Machine-learning estimates, not calculations

| formula | method | remark | work per unit area to separate the interface into two free surfaces [J m-2] |
|---|---|---|---|
| Fd-3m HfMo2(111) on Pnnm NiSb2(101) | surrogate r2SCAN+rVV10 | - | 3.26 |
| YInO$_{3}$(10-10) (P6$_{3}$cm)/SnF$_{3}$(100) (Fm-3m) | surrogate r2SCAN+rVV10 | - | 1.74 |
| La(0001) (P6$_{3}$/mmc)/RbPrSe$_{2}$(0001) (R-3m) | surrogate r2SCAN+rVV10 | this method failed a lab check: work of separation | 0.4 |
| CoSi$_{2}$(111) (Fm-3m)/SnSe$_{2}$(0001) (P-3m1) | surrogate r2SCAN+rVV10 | this method failed a lab check: work of separation | 1.3 |